BaLa on amorphous HfSiO4 with 2 O/nm² between them
functional: ML-DFT-r2SCAN
remark: a learned potential made the glass; this method failed a lab check
effective work function: 3.59 eV

Bi2O2S(110) grown on CaMg2N2(0001)
functional: ML-r2SCAN+rVV10 with HSE06 band edges
valence offset (film less substrate): -0.83 eV

SrSeO4 (Cmce), (010) surface, from the bulk band edges
functional: ML-DFT-r2SCAN
ionization potential: 7.99 eV

Fm-3m Na2S(111) on F-43m TiNiSn(110)
functional: ML-r2SCAN+rVV10 with HSE06 band edges
valence offset (film less substrate): -2.63 eV

CuZn(110) deposited on B-terminated ReB2(0001)
functional: ML-r2SCAN+rVV10
remark: this method failed a lab check
work of separation: 2.21 J/m²

junction between InxGa1−xAs (x = 0.3125) and ZnxMg1−xSe (x = 0.875), pseudomorphic on GaAs(001)
functional: ML-HSE06 + spin-orbit coupling
remark: this method failed a lab check
hole barrier from the first layer into the second: 1.13 eV

Sc2Al3In2GaO12(100) slab (P21)
functional: ML-DFT-r2SCAN
ionization potential: 6.63 eV

Y2MgTaZnN5 (C2)
functional: ML-r2SCAN+rVV10
hole mass: 1.00 m_e

Na4SrNiO4 (C2/c)
functional: ML-DFT-r2SCAN
bulk modulus: 60 GPa

Na2Ni2Y (P-3m1)
functional: ML-r2SCAN+rVV10
shear modulus: 11.5 GPa

Ca3Rh2Sn2 (Pbcm)
functional: ML-r2SCANh
formation energy: -0.76 eV/atom

TiPt3 (P63/mmc), neutral platinum monovacancy, at the Pt-rich extreme
functional: ML-DFT-r2SCAN
formation energy: 1.68 eV